Surrogate-model predictions

baddeleyite-type HfO2, one Ca atom in place of a host Hf atom and one N atom in an interstitial position on neighbouring sites | ML-predicted HSE06 (remark: shallow levels aren't counted) | energy of the -3/-5 transition above the valence band top 4.14 eV
α-quartz SiO2, first-neighbour pair formed by the Cu interstitial and a single Li interstitial | ML-HSE06 (remark: shallow levels aren't counted) | transition level above valence band (+3/+2) 0.89 eV
bulk 2H-MoS2, Mg atom occupying a Mo site next to Si on the Mo site | estimated HSE06 (remark: shallow levels aren't counted) | thermodynamic -2/-3 level above the valence band 1.22 eV
cubic Sc2O3 [Ia-3], interstitial Be next to interstitial H | estimated HSE06 (remark: shallow levels aren't counted) | transition level above valence band (+3/+1) 2.92 eV
wurtzite AlN [P63mc], complex of a single O interstitial and the Mn_Al substitutional defect at nearest-neighbour separation | surrogate HSE06 (remark: shallow levels aren't counted) | transition level above valence band (-2/-3) 4.11 eV
monoclinic ZrO2, complex of one B atom in place of a host Zr atom and Mg substituting for Zr at nearest-neighbour separation | ML-predicted HSE06 (remark: shallow levels aren't counted) | E(+1/0) − E_VBM 0.83 eV
rutile SnO2, nearest-neighbour pair of C at an interstitial site and Nb substituting for Sn | ML-HSE06 (remark: shallow levels aren't counted) | thermodynamic +5/+3 level above the valence band 1.38 eV
wurtzite GaN, interstitial Fe next to interstitial H | ML-HSE06 (remark: shallow levels aren't counted) | +2/+1 thermodynamic level (from VBM) 1.78 eV
alpha-SnO, In in place of one Sn atom beside As replacing an O atom | surrogate HSE06 (remark: shallow levels aren't counted) | transition level above valence band (0/-1) 0.29 eV
rutile GeO2 [P42/mnm], B substituting for Ge with Sn on the Ge sublattice as its nearest neighbour | surrogate HSE06 (remark: shallow levels aren't counted) | ε(0/-1) − E_V 0.64 eV
β-Si3N4, Ti atom occupying a Si site beside a Na atom occupying a Si site | estimated HSE06 (remark: shallow levels aren't counted) | location of ε(-2/-3) above the valence band edge 2.5 eV
silicon, complex of Ge in place of one Si atom and a Cl atom at an interstitial site | ML-predicted HSE06 (remark: shallow levels aren't counted) | transition level above valence band (+1/0) 1.07 eV